Estimates, from a fitted model

For each compound: ML-estimated lattice parameter a [Angstrom]; ML-estimated thermal conductivity [W/(m K)]; ML-estimated highest optical mode frequency [cm-1]; ML-estimated bulk modulus B [GPa]; ML-estimated energy of formation [eV atom⁻¹]
Cu3Ge0.5Bi0.5S4 [#121], 6.73 1.4 374 73 -0.34
ZrCo0.9024Ni0.0376 [#225], 4.750 25 222 141 -0.40
Al6Ga2PtO8 [Fm-3m], 7.96 6.9 803 185 -2.8
ErCo2As [Fm-3m], 6.44 6.0 251 141 -0.70
Cs2KAsF6 [#225], 9.13 0.62 560 24.5 -2.7
KGaTe2 [I4/mcm], 8.59 1.2 230 20.0 -0.8
BePtTe [P63/mmc], 4.472 16 407 103 -0.46
Zr2NbC [P63/mmc], 3.237 21 565 143 -0.60
Zr3Ga [#194], 5.460 13 229 100 -0.41
W3Fe2O8 [#186], 5.663 5.4 790 151 -1.8
Ce2Mg7 [#194], 8.73 15 273 38.8 -0.10
Sm2CuAl4Ge2 [#139], 4.168 19 334 83 -0.61
Sr3ZrNiO6 [#167], 7.74 1.8 691 125 -3.0
Mo0.97W0.03O2 [#136], 4.750 15 713 236 -2.0
ScMn0.03AlRe0.97 [P63/mmc], 5.570 11 397 148 -0.48
Ce6Mg23O [#225], 13.41 4.1 313 42.8 -0.26